Surrogate-model predictions

{"formula": "hexagonal PrBr3(10-11) covered by hexagonal MoTe2(0001)", "xc": "surrogate r2SCAN+rVV10", "ideal work of separation [J m-2]": 0.18}
{"formula": "TiAl(101)/Ta2Si(101) stack", "xc": "surrogate r2SCAN+rVV10", "remark": "this method has passed no lab check, and failed one on pairs that react", "ideal work of separation [J m-2]": 3.71}
{"formula": "CuAu(101)/Zr-ended SrZrO3(101) stack", "xc": "surrogate r2SCAN+rVV10", "remark": "this method failed a lab check: a work of adhesion's change between two substrates", "ideal work of separation [J m-2]": 0.95}
{"formula": "Cmcm Ta3N5(001) on I4/mmm RbAgO(110)", "xc": "surrogate r2SCAN+rVV10", "ideal work of separation [J m-2]": 1.59}
{"formula": "hexagonal Co(0001) covered by tetragonal TaMoN(001)", "xc": "surrogate r2SCAN+rVV10", "ideal work of separation [J m-2]": 2.25}
{"formula": "rhombohedral GaBO3(10-11) covered by tetragonal TeO2(101)", "xc": "surrogate r2SCAN+rVV10", "ideal work of separation [J m-2]": 0.76}
{"formula": "R-3m Sb2Te2Se(0001) on Ibam SiS2(100)", "xc": "surrogate r2SCAN+rVV10", "ideal work of separation [J m-2]": 0.14}
{"formula": "cubic Ir(100) covered by β-W(100)", "xc": "surrogate r2SCAN+rVV10", "ideal work of separation [J m-2]": 6.61}
{"formula": "Cu(111)/Zr-ended CaZrO3(010) stack", "xc": "surrogate r2SCAN+rVV10", "remark": "this method failed a lab check: a work of adhesion's change between two substrates", "ideal work of separation [J m-2]": 1.28}
{"formula": "Sb(0001)/WO2(100) stack", "xc": "surrogate r2SCAN+rVV10", "remark": "this method has passed no lab check, and failed one on pairs that react", "ideal work of separation [J m-2]": 0.72}
{"formula": "cubic LaPd3(100) covered by rock-salt ThP(100)", "xc": "surrogate r2SCAN+rVV10", "ideal work of separation [J m-2]": 2.99}
{"formula": "monoclinic Sc2Si2O7(010) covered by cubic Ca3SnO(100)", "xc": "surrogate r2SCAN+rVV10", "ideal work of separation [J m-2]": 1.44}
{"formula": "hexagonal AlN(0001)A covered by orthorhombic RuAs2(001)", "xc": "surrogate r2SCAN+rVV10", "ideal work of separation [J m-2]": 2.44}
{"formula": "R-3m TlBiS2(10-14) on P212121 As2O5(100)", "xc": "surrogate r2SCAN+rVV10", "ideal work of separation [J m-2]": 1.24}
{"formula": "rhombohedral Bi2Te3(0001) covered by ZrSi2-type HfGe2(001)", "xc": "surrogate r2SCAN+rVV10", "remark": "this method failed a lab check: work of separation", "ideal work of separation [J m-2]": 0.56}
{"formula": "D022 NbGa3(001) covered by orthorhombic FeAl3Si2(001)", "xc": "surrogate r2SCAN+rVV10", "ideal work of separation [J m-2]": 3.03}
{"formula": "cubic TiC(100) covered by ZrSi2-type HfGe2(001)", "xc": "surrogate r2SCAN+rVV10", "ideal work of separation [J m-2]": 2.27}
{"formula": "orthorhombic Sr2Ge(010) covered by fcc Al(111)", "xc": "surrogate r2SCAN+rVV10", "remark": "this method failed a lab check: work of separation", "ideal work of separation [J m-2]": 1.38}
{"formula": "I4/mcm Pt3Ge(101) on R-3c CaCO3(10-14)", "xc": "surrogate r2SCAN+rVV10", "remark": "this method failed a lab check: work of separation", "ideal work of separation [J m-2]": 0.68}
{"formula": "hexagonal AlN(10-10) covered by CrB-type TaB(010)", "xc": "surrogate r2SCAN+rVV10", "remark": "this method failed a lab check: work of separation", "ideal work of separation [J m-2]": 3.09}
{"formula": "tetragonal ZrSiS(001) covered by cubic VN(100)", "xc": "surrogate r2SCAN+rVV10", "ideal work of separation [J m-2]": 0.71}
{"formula": "hexagonal NbAu2(10-10) covered by rhombohedral Bi(01-12)", "xc": "surrogate r2SCAN+rVV10", "ideal work of separation [J m-2]": 2.58}
{"formula": "hexagonal GaN(0001)A covered by cubic Sc3InN(111)", "xc": "surrogate r2SCAN+rVV10", "remark": "this method failed a lab check: work of separation", "ideal work of separation [J m-2]": 4.56}
{"formula": "I41/amd MoB(001) on Pnma PdSi(111)", "xc": "surrogate r2SCAN+rVV10", "ideal work of separation [J m-2]": 3.2}